# ML estimates for real and hypothetical materials (not first-principles results)

Calculations on the (001) surface plane of GdMnO3 [Pnma] with ML-r2SCAN meta-GGA yield a surface formation energy of 1.31 J/m2. With ML-r²SCAN+rVV10, we obtain for amorphous Al63La21B16 oxide (remark: a learned potential made the glass) an E_form of -3.27 eV/atom. With ML-r2SCAN meta-GGA, we obtain for the (102) surface plane of Er2MgCo3 [P4/mmm] a work function Φ of 3.52 eV. Calculations on a LiBr(100)/MgBr2(0001) stack with ML-r²SCAN+rVV10 (remark: this method failed a lab check) yield a work of separation of 0.19 J/m2. Calculations on Rh(001) on Sb2O3(100) (valentinite structure) with ML-r²SCAN+rVV10 (remark: this method failed a lab check) yield a work of separation of 1.16 J/m2. Calculations on Mg2TiAlSn4 [C2/m] with ML-r2SCAN meta-GGA yield an incompressibility of 62 GPa. Calculations on Fe3Co3Rh2 [P4/mmm] with ML-r2SCAN meta-GGA yield a plasma energy of 5.72 eV. Calculations on the Ti3Pd5/6H-SiC(000-1) contact with ML-r²SCAN with HSE06 band edges (remark: this method failed a lab check) yield an n-type barrier height of 1.20 eV.